ML estimates for possibly hypothetical materials:

We ran ML-r²SCAN+rVV10 on Ge15Ga9Te76 glass (remark: a learned potential made the glass) and found that its formation energy is -0.01 eV/atom.